Calculated results with some random noise added

compound	case	functional	remark	charge-state transition level (0/2-) referenced to the VBM [eV]
zircon-type HfSiO4	(Al(Si) + P(Si)) complex	approximate HSE06	Al_Si–P_Si(-2) has rearranged away from the named sites	5.81